Calculated results with some random noise added

At the approximate r2SCAN level, Mo on interstitial sites, q = +6 in SrTiO3 (I4/mcm) (tetragonal) (remark: In r2SCAN a form with the displaced host atom further from the guest, or the host further rearranged, lies up to 0.1 eV below the lowest compact form) shows a diffusion barrier (in all three dimensions) of 2.77 eV. According to approximate r2SCAN, interstitially diffusing Cu [+1] in litharge-type SnO has a migration enthalpy (within the (0 0 1) plane) of 0.9 eV. According to approximate r2SCAN, Hf in interstitial configuration in the +2 charge state in ZrO2 (monoclinic) has a diffusion barrier (along [1 0 0]) of 2.39 eV. At the approximate r2SCAN level, Fe migration by the interstitial mechanism in Sc2O3 (Ia-3) (bixbyite, charge +3, unpaired electrons: 5) shows a long-range migration barrier (in all three dimensions) of 1.35 eV. According to approximate r2SCAN, W_Ni with a neighbouring V_Ni in Ni (Fm-3m) (fcc) has a migration enthalpy (in all three dimensions) of 1.43 eV. According to approximate r2SCAN, substitutional Cr on the Ni sublattice diffusing with a Ni vacancy in NiSi (Pnma) (orthorhombic) has a long-range migration barrier (along [0 1 0]) of 2.47 eV. According to approximate r2SCAN, vacancy-assisted Be on Y sites (with V_Y) carrying total charge -4 in YOF (R-3m) (rhombohedral) (remark: The guest and the vacancy have formal charges of one sign, so they may repel, and be kept together only by the definition; The lowest form's or the saddle's largest moves, in the smaller cell and then in HSE06, add up to over 0.8 Å, so HSE06's value is less sure) has a diffusion barrier (within the (0 0 1) plane) of 2.45 eV. At the approximate HSE06 level, N migration by the interstitial mechanism in ZnO (P63mc) (wurtzite, charge +1, unpaired electrons: 2) shows a migration barrier (in all three dimensions) of 3.22 eV.